# Approximate values from a learned model for materials that may not exist

With ML-HSE06 hybrid DFT, we obtain for Zr on La's site in KNaLaNbO5 (P4/nmm) (remark: further charges may be stable) a transition level ε(0/-) measured from the VBM of 4.98 eV.
With ML-r2SCAN with HSE06 band edges, we obtain for Te_Sb in S5 Sb4 Te1 (Pmn2_1) (remark: further charges may be stable) a transition level ε(0/-) measured from the VBM of 0.93 eV.
With ML-r2SCAN with HSE06 band edges, we obtain for Cr_Zn in As2 Si1 Zn1 (I-42d) (remark: further charges may be stable) a transition level ε(0/-) measured from the VBM of 1.13 eV.
With ML-DD-RSH-CAM, we obtain for Al_Mg in Ca1 Mg1 O2 (Cmcm) (remark: further charges may be stable) a transition level ε(0/-) measured from the VBM of 7.05 eV.
Calculations on N_O in O6 Sc3 Y1 (Ia-3) with ML-HSE06 hybrid DFT (remark: further charges may be stable) yield a transition level ε(0/-) measured from the VBM of 2.17 eV.
With ML-DD-RSH-CAM, we obtain for Ra on S's site in Ag2SnGeS4 (Pmn21) (remark: further charges may be stable) a transition level ε(0/-) measured from the VBM of 1.74 eV.
With ML-r2SCAN+rVV10 with HSE06 band edges, we obtain for Cl_Se in Ag1 Rb1 Se4 (P2_12_12_1) (remark: further charges may be stable) a transition level ε(0/-) measured from the VBM of 0.93 eV.
Calculations on v_V in Ag1 Mo1 S4 V1 (Cmcm) with ML-DD-RSH-CAM (remark: further charges may be stable) yield a transition level ε(0/-) measured from the VBM of 0.37 eV.
With ML-HSE06 hybrid DFT, we obtain for V_Mn in Ce2 Mn1 Ra1 S5 (I4/mcm) (remark: further charges may be stable) a transition level ε(0/-) measured from the VBM of 0.61 eV.
With ML-DD-RSH-CAM, we obtain for S_In in In1 Nb1 S4 (I-4) (remark: further charges may be stable) a transition level ε(0/-) measured from the VBM of 1.50 eV.
With ML-r2SCAN with HSE06 band edges, we obtain for Li on Sr's site in SrCu2Ag2Ge3O9 (P21/m) (remark: further charges may be stable) a transition level ε(0/-) measured from the VBM of 0.69 eV.
With ML-r2SCAN with HSE06 band edges, we obtain for F_O in C1 Cu1 Li1 O3 (P2_1/c) (remark: further charges may be stable) a transition level ε(0/-) measured from the VBM of 1.33 eV.
With ML-r2SCAN+rVV10 with HSE06 band edges, we obtain for As on S's site in GeS2 (I41/acd) (remark: further charges may be stable) a transition level ε(0/-) measured from the VBM of 1.93 eV.
Calculations on Pt on O's site in Ca3Al3NbSi2O14 (P321) with ML-HSE06 hybrid DFT (remark: further charges may be stable) yield a transition level ε(0/-) measured from the VBM of 3.91 eV.
With ML-r2SCAN with HSE06 band edges, we obtain for F_S in wurtz-stannite Cu2FeSiS4 (remark: further charges may be stable) a transition level ε(0/-) measured from the VBM of 1.70 eV.
With ML-r2SCAN with HSE06 band edges, we obtain for V on Ga's site in Ba2InGaO5 (Imma) (remark: further charges may be stable) a transition level ε(0/-) measured from the VBM of 3.13 eV.
With ML-DD-RSH-CAM, we obtain for Se vacancy in Li2Al2TeSe3 (C2) (remark: further charges may be stable) a transition level ε(0/-) measured from the VBM of 3.52 eV.
With ML-DD-RSH-CAM, we obtain for Ti on Ta's site in BiTa7O19 (P-6c2) (remark: further charges may be stable) a transition level ε(0/-) measured from the VBM of 1.35 eV.
Calculations on In on Sn's site in Cu2CdSnSe2S2 (Fmm2) with ML-HSE06 hybrid DFT (remark: further charges may be stable) yield a transition level ε(0/-) measured from the VBM of 0.03 eV.
Calculations on F_O in Bi1 O6 Sc1 Sr2 (P2_1/c) with ML-HSE06 hybrid DFT (remark: further charges may be stable) yield a transition level ε(0/-) measured from the VBM of 2.95 eV.
Calculations on Al_Ti in Ba1 F6 Ti1 (R-3m) with ML-r2SCAN with HSE06 band edges (remark: further charges may be stable) yield a transition level ε(0/-) measured from the VBM of 2.63 eV.
Calculations on Au_Al in Al1 N1 (P6_3mc) with ML-HSE06 hybrid DFT (remark: further charges may be stable) yield a transition level ε(0/-) measured from the VBM of 2.22 eV.
With ML-r2SCAN with HSE06 band edges, we obtain for Te_O in C8H14NO7V (P-1) (remark: further charges may be stable) a transition level ε(0/-) measured from the VBM of 3.35 eV.
With ML-r2SCAN+rVV10 with HSE06 band edges, we obtain for Sn on Sb's site in CsK2Sb (Fm-3m) (remark: further charges may be stable) a transition level ε(0/-) measured from the VBM of 1.13 eV.
Calculations on Cl on S's site in C12H24N2O6S2V (P1) with ML-HSE06 hybrid DFT (remark: further charges may be stable) yield a transition level ε(0/-) measured from the VBM of 3.16 eV.
Calculations on Mn on In's site in AgIn5S8 (F-43m) with ML-DD-RSH-CAM (remark: further charges may be stable) yield a transition level ε(0/-) measured from the VBM of 0.69 eV.
Calculations on Cl on O's site in LiAcNpO5 (C2/c) with ML-HSE06 hybrid DFT (remark: further charges may be stable) yield a transition level ε(0/-) measured from the VBM of 3.40 eV.
Calculations on V_Sb in Al1 Li1 Na2 Sb2 (Ibam) with ML-DD-RSH-CAM (remark: further charges may be stable) yield a transition level ε(0/-) measured from the VBM of 1.27 eV.
With ML-r2SCAN with HSE06 band edges, we obtain for Sn_Sb in O12 S3 Sb2 (P2_1/c) (remark: further charges may be stable) a transition level ε(0/-) measured from the VBM of 1.92 eV.
With ML-r2SCAN with HSE06 band edges, we obtain for V_O in Li2 O6 Rb1 Sc3 (P2/m) (remark: further charges may be stable) a transition level ε(0/-) measured from the VBM of 5.07 eV.
Calculations on Ca_Sc in Ca1 Cu1 Sc1 Se3 (Cmcm) with ML-HSE06 hybrid DFT (remark: further charges may be stable) yield a transition level ε(0/-) measured from the VBM of 0.00 eV.
Calculations on N on In's site in CdIn4P4S (R3m) with ML-HSE06 hybrid DFT (remark: further charges may be stable) yield a transition level ε(0/-) measured from the VBM of 1.42 eV.